A fitted model's guesses for real and hypothetical materials (not simulated directly):

[ML-r2SCAN+rVV10] Rb2ZnGeS4 [Fddd], temperature: 300: mean lattice thermal conductivity with one isotope of each element at 300 K by the Boltzmann equation in r2SCAN = 0.82 W/(m K)
[ML-r2SCAN] C11H14Cl3NO3 [P2_1], for T = 300 K: isotopically pure lattice thermal conductivity = 1.06 W/(m K)
[ML-r2SCAN] Zn2Pt3O8 [R-3m]: mean lattice thermal conductivity with one isotope of each element at 300 K by the Boltzmann equation in r2SCAN = 24.6 W/(m K)
[ML-r2SCAN+rVV10] Sc6Zn2SnTe12 [I4/m], for T = 300 K: isotopically pure lattice thermal conductivity = 1.34 W/(m K)
[ML-r2SCAN+rVV10] ZnBe2CdSe4 [I-42m], for T = 300 K: isotopically pure lattice thermal conductivity = 11.1 W/(m K)
[ML-r2SCAN+U+rVV10] FeBr3 [R-3], for T = 300 K: isotopically pure lattice thermal conductivity = 2.16 W/(m K)
[ML-r2SCAN+U] CuNi3O4 [Cmmm], for T = 300 K: isotopically pure lattice thermal conductivity = 17.0 W/(m K)
[ML-r2SCAN] Ga3SiAs2W2Se11 [P-6], for T = 300 K: isotopically pure lattice thermal conductivity = 4.9 W/(m K)
[ML-r2SCAN+U] CaMg7Mn12O32 [P-3m1], for T = 300 K: isotopically pure lattice thermal conductivity = 13.2 W/(m K)
[ML-r2SCAN] Lu2Fe(CrO4)2(TeO3)2 [P-1], for T = 300 K: isotopically pure lattice thermal conductivity = 3.6 W/(m K)
[ML-r2SCAN] Ca7Hf(BO3)6 [R-3], for T = 300 K: isotopically pure lattice thermal conductivity = 1.43 W/(m K)
[ML-r2SCAN] Ca2GeO4 [P-1], for T = 300 K: isotopically pure lattice thermal conductivity = 3.3 W/(m K)
[ML-r2SCAN] Hf2H14C6SNO8 [P-1]: mean lattice thermal conductivity with one isotope of each element at 300 K by the Boltzmann equation in r2SCAN = 1.24 W/(m K)
[ML-r2SCAN] Ca5HgSe6 [C2/m], for T = 300 K: isotopically pure lattice thermal conductivity = 2.19 W/(m K)
[ML-r2SCAN] Na2ZrO3 [C2/c], for T = 300 K: isotopically pure lattice thermal conductivity = 4.9 W/(m K)
[ML-r2SCAN] SrGe2O5 [Cmce], for T = 300 K: isotopically pure lattice thermal conductivity = 2.99 W/(m K)